Calculated results with some random noise added

According to approximate HSE06, an oxygen interstitial beside a silicon vacancy in β-Si3N4 (remark: v_Si–O_i(0) can rearrange into a lower defect; v_Si–O_i can rearrange into a lower defect; v_Si can rearrange into a lower defect) has a neutral-state association energy of 2.78 eV.

According to approximate HSE06, a nearest-neighbor pair of Y in place of one Hf atom and substitutional Lu on the Hf sublattice in baddeleyite-type HfO2 has a binding energy (attraction positive) for Lu_Hf(-1) + Y_Hf(-1) → Lu_Hf–Y_Hf(-2) of -0.36 eV.

According to approximate HSE06, a F_i interstitial beside a C_Si substitution in α-quartz SiO2 (space group P3221) (remark: C_Si–F_i can rearrange into a lower defect; F_i can rearrange into a lower defect) has a pair binding energy (C_Si(0) + F_i(-1) + e⁻ → C_Si–F_i(-2)) of -0.84 eV.

At the approximate HSE06 level, C at an O site next to W substituting for Hf in HfZrO4 (space group Pc) (an ordered alloy) (remark: some electrons of C_O–W_Hf(-5) may be the host's own; some electrons of W_Hf(-3) may be the host's own) shows a defect-pair binding energy for C_O(-2) + W_Hf(-3) → C_O–W_Hf(-5) of -0.43 eV.